Surrogate-model predictions

ML-HSE06 gives substitutional lanthanum on the gallium sublattice next to a Ni_Ga substitution in alpha-GaN a binding energy with pair and constituents neutral of 0.3 eV.

ML-predicted HSE06 gives a single In atom replacing Zr directly beside W on the Zr sublattice in monoclinic ZrO2 a reaction energy gain for In_Zr(-1) + W_Zr(-1) → In_Zr–W_Zr(-2) of -0.11 eV.

estimated HSE06 gives the nearest-neighbour configuration of a single Fe interstitial and an interstitial Fe atom in low quartz (SiO2) an energy lowering upon pairing, Fe_i(+1) + Fe_i(+1) → Fe_i–Fe_i(+2) of -0.78 eV.

ML-predicted HSE06 gives the Si-on-As substitution immediately neighbouring Fe at an interstitial site in zinc-blende GaAs a fixed-charge binding energy (q = -1) of 0.15 eV.

surrogate HSE06 gives Cu substituting for Si paired with the P_Si substitutional defect at nearest-neighbour distance in hafnon, HfSiO4 a stabilization energy of the pair in Cu_Si(-1) + P_Si(+1) → Cu_Si–P_Si(0) of 0.51 eV.

estimated HSE06 predicts that the Ca_Al-Li_i complex in θ-Al2O3 has a complex binding energy for total charge 0 of 0.75 eV.

ML-HSE06 predicts that a vacancy of Ga next to interstitial Li in zinc-blende GaP (F-43m) has an energy gain upon v_Ga(0) + Li_i(+1) → v_Ga–Li_i(+1) of 0.36 eV.

ML-predicted HSE06 gives the Y_In substitutional defect paired with Zn substituting for In at nearest-neighbour distance in bixbyite In2O3 a pair binding energy (Y_In(0) + Zn_In(0) → Y_In–Zn_In(0)) of 0.16 eV.